Surrogate-model predictions

With ML-r2SCAN+rVV10, we obtain for an Y₂C(101̄4)/SrSiO₃(111̄) junction (remark: this method failed a lab check: work of separation) an interfacial work of separation of 0.95 J/m2. With ML-r2SCAN+rVV10, we obtain for a PdCu₃(100)/Co₂Si(100) junction an interfacial work of separation of 3.71 J/m2. With ML-r2SCAN+rVV10, we obtain for an InS(010)/AgGaTe₂(110) junction an interfacial work of separation of 0.59 J/m2. With ML-r2SCAN+rVV10, we obtain for a Cu(100)/Pd₂Ge(112̄1) junction an interfacial work of separation of 2.97 J/m2. With ML-r2SCAN+rVV10, we obtain for Ta(110) on GeO2(100) (rutile structure) (remark: this method failed a lab check: a work of adhesion's change between two substrates) an interfacial work of separation of 4.26 J/m2. Calculations on Cc Cu2GeS3(010) on P-3m1 MgCl2(0001) with ML-r2SCAN+rVV10 yield an interfacial work of separation of 0.17 J/m2. Calculations on a hexagonal Co(101̄0)/AlTi₄N₃(0001) junction with ML-r2SCAN+rVV10 yield an interfacial work of separation of 5.27 J/m2. With ML-r2SCAN+rVV10, we obtain for a Co₂Si(100)/cubic LaAlO₃(110) junction (remark: this method failed a lab check: work of separation) an interfacial work of separation of 1.8 J/m2.